| formula | symmetry | system | functional | remark | result |
|---|---|---|---|---|---|
| La$_{14}$Mg$_7$Fe$_7$Pt$_3$C$_8$ | I$\bar{4}$3m | - | ML-r2SCAN | - | formation energy per atom -0.3 eV atom⁻¹ |
| glassy Ga$_{0.09}$Sb$_{0.13}$Se$_{0.78}$ | - | - | ML-HSE06 | a learned potential made the glass | predicted E$_g$ (without band tails) 1.6 eV |
| CdNb$_2$N$_4$ | Fd$\bar{3}$m | (311) facet | ML-r2SCAN | - | ionization energy 4.6 eV |
| NaSb$_{0.5}$Ta$_{0.5}$O$_3$/CaSn$_{0.75}$Hf$_{0.25}$O$_3$ heterostructure on SrTiO$_3$(001) | - | - | an ML model of a dielectric-dependent hybrid + spin-orbit coupling | this method failed a lab check | barrier height for electrons going from NaTa$_{0.5}$Sb$_{0.5}$O$_3$ to CaHf$_{0.25}$Sn$_{0.75}$O$_3$ 0.5 eV |
| LaAlGeTe | P$\bar{3}$m1 | (01$\bar{1}$1) facet | an ML model of the study of adsorption in HSE06 (starting from r2SCAN+rVV10's structures) | - | DFT-HSE06 adsorption energy of atomic hydrogen -0.1 eV |
| SiC(100) [F$\bar{4}$3m] on Sr$_4$As$_2$O(001) | - | - | ML-r2SCAN+rVV10 with HSE06 band edges | - | barrier height for holes going from SiC to Sr$_4$As$_2$O -0.5 eV |
| β-Al$_{0.75}$In$_{0.5}$Ga$_{0.75}$O$_3$/β-Ga$_{1.5}$Al$_{0.5}$O$_3$ heterostructure on β-AlIn$_{0.5}$Ga$_{0.5}$O$_3$($\bar{2}$01) | - | - | an ML model of a dielectric-dependent hybrid + spin-orbit coupling | this method failed a lab check | barrier height for electrons going from β-Al$_{0.75}$In$_{0.5}$Ga$_{0.75}$O$_3$ to β-Al$_{0.5}$Ga$_{1.5}$O$_3$ 0.0 eV |
| NaBrCl | C2/m | - | ML-HSE06 | - | predicted bandgap energy 3.2 eV |